Crystal & Functional & Remark & Formation energy per atom [eV atom⁻¹] \\
\hline
amorphous Ta73Bi15Ti12 oxide & ML-r2SCAN+rVV10 & a learned potential made the glass & -2.9 \\
Hf0.87Zr0.13OxNy glass (N/(N+O) = 0.5) & ML-r2SCAN+rVV10 & a learned potential made the glass & -2.7 \\
Hf0.66Mg0.34O1.66 glass & ML-r2SCAN+rVV10 & a learned potential made the glass & -3.5 \\
non-crystalline Co78P11Si11 & ML-r²SCAN & a learned potential made the glass & -0.1 \\
amorphous Sc51Fe49 oxide & ML-r2SCAN+rVV10 & a learned potential made the glass & -3.0 \\
Ba0.47Al0.36Si0.17O1.35 glass & ML-r2SCAN+rVV10 & a learned potential made the glass & -3.2 \\
amorphous indium tin silicon tungsten oxide (Sn/(In+Sn+Si+W) = 0.28, Si/(In+Sn+Si+W) = 0.17, W/(In+Sn+Si+W) = 0.13) & ML-r2SCAN+rVV10 & a learned potential made the glass & -2.0 \\
Se47Si14Ta39 glass & ML-r2SCAN+rVV10 & a learned potential made the glass & -0.6 \\
non-crystalline B32Co54La8Ni6 & ML-r²SCAN & a learned potential made the glass & -0.1 \\
amorphous In60Zn29Sn11 oxide & ML-r2SCAN+rVV10 & a learned potential made the glass & -1.7 \\
amorphous B59Si35Sr6 oxide & ML-r2SCAN+rVV10 & a learned potential made the glass & -2.7 \\
amorphous Hf69Lu31 oxide & ML-r2SCAN+rVV10 & a learned potential made the glass & -3.8 \\
amorphous Sn36Mg36Zn28 oxide & ML-r2SCAN+rVV10 & a learned potential made the glass & -2.1 \\
Sn0.65Ga0.21P0.14O1.965 glass & ML-r2SCAN+rVV10 & a learned potential made the glass & -1.9 \\
Al0.44Hf0.36Zr0.2OxNy glass (N/(N+O) = 0.38) & ML-r2SCAN+rVV10 & a learned potential made the glass & -2.7 \\
amorphous Hf72Al23Zr5 oxynitride with 29% N & ML-r2SCAN+rVV10 & a learned potential made the glass & -3.0 \\
P16S48Te36 glass & ML-r2SCAN+rVV10 & a learned potential made the glass & 0.0 \\
amorphous Hf46Ti41Ta13 oxide & ML-r2SCAN+rVV10 & a learned potential made the glass & -3.5 \\
Al0.47Ba0.35Zr0.18O1.415 glass & ML-r2SCAN+rVV10 & a learned potential made the glass & -3.3 \\
amorphous Hf42Al37Zr21 oxynitride with 40% N & ML-r2SCAN+rVV10 & a learned potential made the glass & -2.7 \\
non-crystalline Au18Mo71W11 & ML-r²SCAN & a learned potential made the glass & 0.4 \\
Sb63Te37 glass & ML-r2SCAN+rVV10 & a learned potential made the glass & 0.1 \\
As17Ge45Te38 glass & ML-r2SCAN+rVV10 & a learned potential made the glass & 0.1 \\
Ge32In8Si10Te50 glass & ML-r2SCAN+rVV10 & a learned potential made the glass & 0.0 \\